Surrogate-model predictions (not simulated directly)

| crystal | space group | functional | remark | result |
|---|---|---|---|---|
| SrMgGa4O8 | P21/m | ML-hybrid DFT (HSE06) | without LO-TO splitting | maximum zone-center phonon frequency (no LO-TO splitting) 812 cm^-1 |
| glassy 28.7Al2O3-36.4HfO2-23.8TiO2-11.2Sc2O3 (mol%) | - | ML-r2SCAN+rVV10 | a learned potential made the glass | formation energy per atom -3.48 eV/atom |
| Al3O5 | Immm | ML-DFT (r2SCAN) | - | static ε_r 8.6 |
| Ca3Mg2Au | P31m | ML-DFT (r2SCAN) | - | shear modulus of elasticity 11.8 GPa |